Q: What does ML-r2SCAN and r2SCAN+rVV10 give for Li₃LaAs₂ (Pmn2₁, No. 31)?
A: The ε_inf is 10.0.

Q: What does ML-r2SCAN+rVV10 give for a stack of two Na₂Si(OH)₆ monolayers (remark: this method failed a lab check)?
A: The interfacial work of separation is 0.462 J/m².

Task: estimate the ML model of a dielectric-dependent hybrid + SOC result for the junction between Sr₀.₅Ca₀.₅SnO₃ and Ba₀.₅Sr₀.₅GeO₃, strained to LaAl₀.₇₅Sc₀.₂₅O₃ (001) (remark: this method failed a lab check).
Answer: CBM of Ba₀.₅Sr₀.₅GeO₃ relative to Sr₀.₅Ca₀.₅SnO₃ -2.40 eV

Q: What does ML-r2SCAN+rVV10 give for monolayer SnS2 on 1T-TaS2?
A: The work of adhesion W_adh for rigid separation is 0.23 J/m².